Machine-learning estimates, not calculations

surrogate hybrid DFT (HSE06) gives Ca on In's site next to Lu on In's site in bixbyite In2O3 [Ia-3] (remark: shallow levels aren't counted) a charge-state transition level (0/1−) referenced to the VBM of 0.7 eV. estimated hybrid DFT (HSE06) predicts that Re_Ga-Y_Ga in InGaZnO₄ [P2/m] (ordered mixed crystal) has a pairing energy (positive = bound) for Fermi level at the conduction band minimum of 0.18 eV. ML-estimated DFT (r2SCAN) predicts that interstitial sulfur (Sᵢ) diffusion in zircon-type HfSiO₄ [I4₁/amd] (charge state 0) has a migration barrier of 0.42 eV. surrogate hybrid DFT (HSE06) gives a defect pair of a B atom occupying a Cu lattice site and an interstitial Ni atom in Cu₂O (cuprous oxide) [Pn-3m] a pairing energy (positive = bound) for B_Cu⁰ + Niᵢ⁰ -> (B_Cu-Niᵢ)⁰ of 0.64 eV.